ML-DFT (r2SCAN) predicts that LaLu7Zn8O20 [Pnma] has an effective mass (holes) of 1.63 mₑ.

an ML model of a dielectric-dependent hybrid with spin–orbit coupling predicts that a CaSnO3/PbHfO3 heterostructure on a (001) SrZrO3 substrate (remark: this method failed a lab check) has a conduction band discontinuity ΔEc (positive if higher in PbHfO3) of 0.47 eV.

ML-r2SCAN+rVV10 predicts that a single Be ↔ Hg site swap in BeHgTe2 [I-42d] (charge: 0) has a formation energy of a pair of neighbouring anti-site defects of 0.46 eV.

ML-r2SCAN+rVV10 predicts that a (110)-oriented BiIrY surface [F-43m] has a vacuum work function of 3.78 eV.

ML-RPBE gives a (111)-oriented Rh4LaCa surface [F-43m] a RPBE adsorption energy of S of -2.78 eV.

ML-r2SCAN+U gives MoFe3Cr2Al2Y4O18 [P-1] an effective mass of electrons of 6.8 mₑ.

ML-DFT (r2SCAN) gives YC2 on CdSe(0001) an interfacial energy γ of -1.23 J/m².

ML-hybrid DFT (HSE06) predicts that the Sb_Ge defect in Ge7Si9 [Pm] (remark: further charges may be stable) has a (−1/0) defect level above the top of the valence band of 1.19 eV.

ML-DFT (r2SCAN) gives a (10-14)-oriented Fe4ZrC3 surface [R-3m] a surface energy per unit area of 1.69 J/m².

ML-r2SCAN+rVV10 predicts that V3S(110) (I-42m) deposited on CaMg2Sb2(0001) (P-3m1) (remark: this method failed a lab check) has a work of separation per unit area of 1.48 J/m².

ML-DFT (r2SCAN) gives Ba2In7Sn22Pd3 [Cmme] an estimated Eg of 0.00 eV.

ML-r2SCAN, quasi-harmonic to first order gives Sn2Ni2GeSbP2 [Pmm2] a r²SCAN orientation-averaged coefficient of linear thermal expansion at room temperature of 11.1 ×10⁻⁶ K⁻¹.

ML-DFT (r2SCAN) gives SrPt5Tl3 [P4/mbm] a heat of formation of -0.32 eV/atom.

ML-r2SCAN+rVV10 gives Mo(110) on C40-structured NbSi2(0001) (remark: this method failed a lab check) an interface separation energy of 5.03 J/m².

ML-r2SCAN+rVV10 with HSE06 band edges predicts that Ca4As2O(001) (I4/mmm) with an YSi(001) (Cmcm) overlayer (remark: this method failed a lab check) has a Schottky barrier height for electrons of 0.51 eV.

ML-r2SCAN with HSE06's shift predicts that amorphous Sb23Ga16Te52S9 (remark: a learned potential made the glass; this method failed a lab check) has an estimated Tauc band gap of 0.82 eV.